Compound  Space group  System  Functional  Isotopically pure κph [W/(m·K)]
Ti3Pt4Sn2Sb2  Cc  at 300 K  ML-r2SCAN  9